At the ML-HSE06 level, tetragonal boron monoxide (space group P4/n) shows an estimated electronic band gap of 4.75 eV.

According to ML-DD-RSH-CAM with spin-orbit coupling, K6Na3Al3Sb2As4 (space group Ibam) has an estimated electronic band gap of 1.98 eV.

According to ML-HSE06, wadeite-type K2SnSi3O9 has an estimated electronic band gap of 6.04 eV.

At the ML-HSE06 level, triclinic RbTl3Ag2I6Cl2 (space group P1) shows an estimated electronic band gap of 2.04 eV.

At the ML-HSEsol level, monoclinic Lu12Ti11TaO41N (space group Cm) shows an estimated electronic band gap of 3.73 eV.

According to ML-HSEsol, orthorhombic Cs10SbPS8Cl4 (space group Imm2) has an estimated electronic band gap of 3.27 eV.

According to ML-GW (G0W0 from HSE06), monoclinic Ba4GdCo3O12 (space group Cm) has an estimated electronic band gap of 2.07 eV.

According to ML-HSE06, monoclinic Cu9Ni2Pt7Au4 (space group P2_1/m) has an estimated electronic band gap of 0.00 eV.